Compound	Space group	Case	Method	Remark	Result
AlInAs2 (112) [P-4m2] [zincblende (110)] grown on PtSn (10-10) [P63/mmc]	-	-	ML-r2SCAN+rVV10	this method failed a lab check	work of separation 1.2 J/m²
orthorhombic AgSrZn3	Cmcm	neutral vacant zinc site, Zn-rich	ML-r²SCAN	-	defect formation energy 0.7 eV
(114)-oriented tetragonal AlIr6Y surface	P4/mmm	-	ML-r²SCAN	-	surface energy 2.0 J/m²
orthorhombic Au2CaGa5Zn	Cmmm	-	ML-r²SCAN	-	plasma frequency 5.5 eV
TbIr3B2	P6/mmm	-	ML-r²SCAN	4f levels left out	estimated band gap 0.0 eV
monoclinic As2La4PSb	P2/m	-	ML-r2SCAN+rVV10	-	plasma frequency 0.8 eV
Ag2O (110) [Pn-3m] grown on BaAg2 (112) [Imma]	-	-	ML-r2SCAN+rVV10	this method failed a lab check	work of separation 2.3 J/m²
triclinic Na2O25Pt12	P1	-	ML-HSE06	-	static permittivity 10
CaAl2Te4	I422	-	ML-r2SCAN+rVV10	-	hole mass 0.5 m_e
orthorhombic MoO32Sr29	Cmmm	-	ML-r²SCAN	-	shear modulus 55 GPa
Fm-3m Rb2O(111) on R-3c Fe2S3(01-12)	-	-	ML-r2SCAN+rVV10 with HSE06 band edges	-	valence offset (film less substrate) 0.4 eV
orthorhombic Ba3NaO21Ta3Ti5	Cmc21	-	ML-r²SCAN	-	estimated band gap 2.7 eV
glassy silicon titanium yttrium oxide (Si0.66Ti0.19Y0.15O1.925)	-	-	ML-HSE06	a learned potential made the glass	estimated gap with tail states 4.7 eV
glassy Sb-Se-Si-S (29 at.% Se, 13 at.% Si and 8 at.% S, balance Sb)	-	-	ML-r2SCAN+D3	a learned potential made the glass	estimated gap without tail states 1.3 eV
glassy Hf20.7Ca15.4Al7.9O30.8N25.2	-	-	ML-r²SCAN	a learned potential made the glass	static dielectric constant 17
LaAlO3 (01-12) [R-3c] on top of MoSe2 (0001) [P63/mmc]	-	-	ML-r2SCAN+rVV10 with HSE06 band edges	-	valence offset (film less substrate) -0.6 eV
rhombohedral Ag4Na2S18Sn2W3Zr	R3	-	ML-r²SCAN	without LO-TO splitting	top optical phonon 444 cm⁻¹
Pm-3m VTc(111) on Fd-3m Ge(111)	-	-	ML-r2SCAN+rVV10	this method failed a lab check	work of separation 3.6 J/m²
tetragonal NaAlF4 (sodium tetrafluoroaluminate)	P-42c	-	ML-r²SCAN	-	bulk modulus 69 GPa
junction between In0.0625Al0.6875Ga0.25Sb and In0.75Al0.25As0.75Sb0.25 grown on In0.4375Al0.5625As(001)	-	-	ML-HSE06 with spin–orbit coupling	this method failed a lab check	hole barrier from the first layer into the second 0.3 eV
2L-MoMnTeO6	-	-	ML-r2SCAN+rVV10	this method failed a lab check	work of separation 0.54 J/m²
orthorhombic AlBa2O3S3Ta	P212121	-	ML-r²SCAN	-	electronic permittivity 4.2
orthorhombic SnSe2 (tin diselenide)	Fdd2	(111) surface plane	ML-r2SCAN+rVV10	-	ionization potential 5.7 eV
trigonal Bi10Pd7Rh2Sn2	P-3m1	-	ML-r²SCAN	-	bulk modulus 93 GPa
monoclinic S12ScY7	P21/m	-	ML-r2SCAN+rVV10	-	energy of formation -2.4 eV per atom
orthorhombic BBeO4Ti	Pnma	-	ML-r2SCAN+U	-	energy of formation -3.0 eV per atom
hexagonal InO3Sc	P63/mmc	-	ML-r2SCAN+U and HSE06	-	electronic permittivity 4.0
orthorhombic Au3CaIn3Y2	Amm2	-	ML-r²SCAN	-	estimated band gap 0.0 eV
amorphous Al2O3 with a Mg3Be metal gate, with 2 O/nm² at the interface	-	-	ML-r²SCAN	a learned potential made the glass	unrelaxed work of separation 2.3 J/m²
(0001)-oriented hexagonal N3Ni4S surface	P-62m	-	ML-r²SCAN	-	surface energy 0.6 J/m²
hexagonal AlCo4Pt6SiSn	P-6m2	-	ML-r²SCAN	-	energy of formation -0.4 eV per atom
(Tc,Zr)O_x-inserted amorphous SiO2/HfO2 (inserted cations: 75% Tc, 25% Zr)	-	-	ML-r²SCAN	a learned potential made the glass; this method failed a lab check; the HfO2 is largely crystalline	threshold shift -0.18 V